# Approximate values from a learned model (not simulated directly)

ML-HSE06 predicts that a (11-20)-oriented surface of Fe4 K3 O22 V6 [P3m1] (from the bulk band edges) has an E_vac − E_VBM of 7.59 eV.
ML-r2SCAN gives the (10-17) surface of Sr3Ca3Pb2O8 [R3m] (from the bulk band edges) an E_vac − E_VBM of 3.70 eV.
ML-r2SCAN+rVV10 predicts that a (010)-oriented surface of B1 Ba6 Cl1 O10 [Pmmn] (from the bulk band edges) has an E_vac − E_VBM of 3.42 eV.
ML-HSE06 predicts that a (11-1)-oriented surface of Ca1 O8 Si2 Sr3 [C2/c] (from the bulk band edges) has an E_vac − E_VBM of 5.56 eV.
ML-HSE06 predicts that a (010)-oriented surface of Ba2 Mg1 Mn6 O15 Te1 [Pmm2] (from the bulk band edges) has an E_vac − E_VBM of 5.51 eV.
ML-r2SCAN predicts that a (13-3)-oriented surface of Ga1 K1 Mo2 O8 [C2/c] (from the bulk band edges) has an E_vac − E_VBM of 8.40 eV.
ML-HSE06 gives the (01-11) surface of Fr3NaW2O8 [P-3m1] (from the bulk band edges) an E_vac − E_VBM of 6.26 eV.
ML-r2SCAN+U gives a (11-26)-oriented surface of Ba1 F6 Mn1 Zn1 [P-31c] (from the bulk band edges) an E_vac − E_VBM of 5.78 eV.